Machine-learning estimates, not calculations

When SrCN2(11-20) on a rhombohedral MoS2(0001) substrate is calculated with ML-r2SCAN+rVV10, the interface separation energy is 0.4 J/m².
We ran ML-r2SCAN+rVV10 on a Mo(110) coating on BiOCl(001) (remark: this method failed a lab check: a work of adhesion's change between two substrates) and found that its work of interfacial separation per unit area is 0.77 J/m².